Rough figures, taken from calculations and perturbed at random.

For reference, the approximate r2SCAN meta-GGA upper limit on E$_{mig}$ for 3D diffusion for diffusion of interstitial vanadium in θ-Al$_2$O$_3$ (triply positive, unpaired electrons: 2) is about 1.6 eV.
Using approximate HSE06 with spin–orbit coupling, we find that the band offset VBM(Al$_{0.5625}$Ga$_{0.4375}$As$_{0.9375}$Sb$_{0.0625}$) − VBM(In$_{0.3125}$Al$_{0.125}$Ga$_{0.5625}$As) for Al0.5625Ga0.4375As0.9375Sb0.0625/In0.3125Al0.125Ga0.5625As on GaAs(001) is -0.2 eV.
We report the approximate r2SCAN meta-GGA E(3+/+) - E$_{VBM}$ for the Te–Bi complex (Te$_\text{Si}$–Bi$_\text{Si}$) in Si-I as -0.26 eV.
Q: What is the approximate HSE06 hybrid DFT complex binding energy for neutral pair from neutral constituents (positive = bound) for the Te–Sn complex (Te$_\text{As}$–Sn$_\text{Ga}$) in zincblende GaAs? A: -0.60 eV.
As for Li migration by the interstitial mechanism in BeO (P63mc, wurtzite, charge +1), the E$_{mig}$ within the (0 0 1) plane with approximate r2SCAN meta-GGA comes out at about 1.39 eV.
Going by approximate r2SCAN meta-GGA, the E(impurity at interface) − E(impurity in bulk Ge) for Li as an interstitial at the interface of GaAs on Ge(001) (1.55×10¹⁴ per cm²) should be -0.13 eV.
Method: approximate HSE06 hybrid DFT; property: complex binding energy for neutral pair from neutral constituents (positive = bound); structure: N on O's site next to Y on Sn's site in α-SnO (P4/nmm) (remark: N_O–Y_Sn(0) has rearranged away from the named sites); value: about 0.85 eV.
With exchange and correlation described by approximate HSE06 hybrid DFT, the migration barrier for 3D diffusion for diffusion of interstitial Mo in fluorite-type CaF$_2$ (doubly positive) (remark: r2SCAN's barrier changed by -0.50 eV from the smaller supercell to the larger, so it may not be converged in the cell's size; The program warned of excitonic_instability at the lowest form or on the highest hop, so an electronic state may not be the lowest; At the highest saddle the closed shell isn't the lowest electronic state; If the spin changes on the way, to 2 unpaired electrons, the barrier in r2SCAN in the smaller cell could be as low as 3.77 eV; If the spin changes on the way, to 4 unpaired electrons, the barrier in r2SCAN could be as low as 2.74 eV; If the spin changes on the way, to 4 unpaired electrons, the barrier in HSE06 could be as low as 2.74 eV) is about 4.07 eV.
Entry for migration of the Ru$_\text{Ti}$–V$_\text{Ti}$ pair in hcp Ti: approximate r2SCAN meta-GGA E$_{form}$(vacancy) = 2.3 eV.
Approximate HSE06 with spin–orbit coupling predicts the band offset VBM(InSb) − VBM(Hg$_{0.0625}$Mg$_{0.9375}$Te) for the indium antimonide–Hg$_x$Mg$_{1-x}$Te (x = 0.0625) heterointerface grown on InSb(110) to be 1.4 eV.
For HfNI on HfS2 (remark: this method failed a lab check: barrier for holes), approximate r2SCAN+rVV10 with HSE06 band edges gives the band offset VBM(HfS$_2$) − VBM(HfNI) as -1.65 eV.
For the Zr–C complex (Zr$_\text{Si}$–C$_\text{O}$) in α-quartz SiO$_2$ (remark: C_O–Zr_Si(-1) has rearranged away from the named sites), the approximate PBE0 complex binding energy for C$_\text{O}^{-}$ + Zr$_\text{Si}^{0}$ -> (C$_\text{O}$–Zr$_\text{Si}$)$^{-}$ (positive = bound) is 0.62 eV.
The approximate HSE06 hybrid DFT result for the change in ΔE$_v$ and ΔE$_c$ (Si$_{0.75}$Ge$_{0.25}$ − Si) of carbon occupying Ge or Si lattice sites at the interface of Si$_{0.75}$Ge$_{0.25}$ on (110)-oriented silicon (1.19 x 10^14 cm^-2) (remark: the alloy is an ordered stand-in) is 0.0 eV.
When the Zn–O complex (Zn$_\text{Al}$–O$_\text{N}$) in w-AlN is treated with approximate PBE0, the E(+/0) - E$_{VBM}$ is 0.7 eV.
Q: What is the approximate r2SCAN meta-GGA maximum saddle-point energy of jumps in which the solute moves for migration of the S$_\text{O}$–V$_\text{O}$ pair in wurtzite BeO (doubly positive)? A: about 0.9 eV.
According to approximate HSE06 hybrid DFT, the E(4+/3+) - E$_{VBM}$ for the N–Ge complex (N$_\text{O}$–Ge$_\text{Y}$) in bixbyite Y$_2$O$_3$ equals about 0.7 eV.
Using approximate HSE06 hybrid DFT, we find that the E(solute at interface) − E(solute in bulk Si$_{0.5}$Ge$_{0.5}$) for boron occupying Ge or Si lattice sites at the interface of Si$_{0.5}$Ge$_{0.5}$ on (110)-oriented silicon (1.19 x 10^14 cm^-2) (remark: the alloy is an ordered stand-in) is about 0.1 eV.
